Compound  Symmetry  Case  Method  Vacuum work function [eV]
ScGa2SiNi3  F-43m  (100) surface  ML-DFT-r2SCAN  4.24